A fitted model's guesses (not simulated directly).

Q: What does ML-r2SCAN+rVV10 give for monolayer MoSSe (Se side down) on In(101)?
A: The unrelaxed work of separation is 0.44 J/m².